ML-HSE gives the strontium hafnium nitride SrHf3N [Pmn21] a predicted band gap of 0.00 eV.
ML-HSE predicts that FeSnAsO6 [P42nm] has a predicted band gap of 3.25 eV.
ML-HSE gives Mg5HfO10B2 [P2/c] a predicted band gap of 6.06 eV.
ML-HSE predicts that Ti16TmBa2Te3S32 [P-3m1] (remark: 4f levels left out) has a predicted band gap of 0.00 eV.
ML-HSEsol gives the strontium magnesium cadmium selenide SrMg8Cd23Se32 [P-42m] a predicted band gap of 1.99 eV.
ML-HSE predicts that RuZrNOF6 [Aea2] has a predicted band gap of 3.04 eV.
ML-HSE gives the strontium copper oxide SrCuO2 [P-1] a predicted band gap of 3.23 eV.
ML-HSE gives RbInSe2O6 [Pnma] a predicted band gap of 4.96 eV.
ML-DD-r2SCANH with spin-orbit coupling predicts that LaNb3O9 [C2/m] has a predicted band gap of 3.73 eV.
ML-HSE predicts that MnH2SnPO6 [C2/m] has a predicted band gap of 3.60 eV.
ML-HSE predicts that the rubidium yttrium scandium selenide Rb3Y2ScSe6 [C2/m] has a predicted band gap of 2.68 eV.
ML-HSE predicts that MnRuIrSn intermetallic [P42/mmc] has a predicted band gap of 0.00 eV.
ML-HSE predicts that Zr7Ni4PoO20 [Cmcm] has a predicted band gap of 3.46 eV.
ML-HSE predicts that the magnesium ruthenium bromide MgRuBr6 [C2/c] has a predicted band gap of 1.45 eV.
ML-HSE06+D3 gives gadolinium oxide chloride [Pnnm] a predicted band gap of 6.27 eV.
ML-HSE predicts that Sn2Mg3CaP2Br6 [I4/mmm] has a predicted band gap of 0.64 eV.